ML-r2SCAN+rVV10 predicts that the (10-10) face of Pt2TlSb in P-6m2, #187 has a surface formation energy of 0.96 J/m^2.